This document contains no calculations or measurements, only machine-learned estimates of what each named method would give. Some random noise has been added.

At the ML-estimated r2SCAN level, the film-substrate work of separation (including relaxation, with the impurity remaining on the surface where it is more stable) for the Rh(111)-on-corundum-type In2O3(0001) interface carrying Cr at a dose of 7.6e14 cm^-2 (remark: not checked against measurements) is 3.29 J/m².
In ML-estimated r2SCAN+rVV10, the relaxed work of separation (cost per unit area of detaching the film, with the impurity on the more favourable face) associated with the RuAl(110)/Mo2C(111) (ζ-Fe2N structure) interface with 0.46 ML of F (remark: this method has passed no lab check, and failed one on pairs that react) is 1.3 J/m².
The ML-estimated r2SCAN+rVV10 value of the relaxed separation work (lower of the values for leaving the impurity on the film or on the substrate) for the Ag(001)/C40-type NbSi2(11-21) interface with N at a dose of 1.3e15 cm^-2 (remark: this method has passed no lab check, and failed one on pairs that react) is 1.1 J/m2.
Evaluating the relaxed interfacial work of separation for the Sn(100)/Si-ended Ti3SiC2(0001) (312 MAX structure) interface after the addition of Cl at a dose of 9.2e14 cm^-2 (remark: not checked against measurements) with ML-estimated r2SCAN gives about 0.3 J/m2.
For the relaxed adhesion energy (work per area to split the interface, minimized over which surface keeps the impurity) of an interface holding 6.9e14 atoms/cm² of F between W(110) and B-type pentoxide-type Nb2O5(111) (remark: not checked against measurements), ML-estimated r2SCAN yields 0.5 J/m².
